Machine-learning estimates, not calculations

| crystal | system | method | stabilization energy of the pair in Nb_Hf(0) + Li_i(+1) → Nb_Hf–Li_i(+1) [eV] |
|---|---|---|---|
| monoclinic HfO2 | substitutional Nb on the Hf sublattice next to a Li atom at an interstitial site | ML-predicted HSE06 | 0.18 |